This document contains no calculations or measurements, only machine-learned estimates of what each named method would give. Some random noise has been added.

As for the nearest-neighbour configuration of As occupying one O site and a vacancy on the O sublattice in La2O3, the neutral-pair binding energy (positive when the pair is more stable than its separate neutral parts) with ML-HSE06 comes out at 2.90 eV.
System: fluorite CaF2 containing Pd at an interstitial site and the Bi_F substitutional defect as nearest neighbours; functional: ML-HSE06; neutral binding energy (referenced to the two isolated neutral defects, positive if pairing is favoured): 5.6 eV.
Result for Si (Fd-3m) containing interstitial W attached to a vacancy decorated with four As on adjacent substitutional sites, ML-HSE06 level, incremental binding energy (separate cluster and interstitial minus the combined complex, all neutral): 1.18 eV.
The interstitial-to-cluster binding energy that ML-HSE06 assigns to interstitial Pt trapped by the vacancy-dopant cluster Sb2V in Ge (remark: all defects neutral) is 3.1 eV.
With ML-HSE06, the pair binding energy for one H atom in an interstitial position paired with the Ta_i defect at nearest-neighbour distance in litharge-type SnO (remark: all defects neutral) is 1.4 eV.
According to ML-HSE06, the pairing energy (isolated neutral defects minus neutral pair, positive if bound) for an interstitial Zn atom in the first coordination shell of Ag on the Sn sublattice in SnO equals about 2.02 eV.
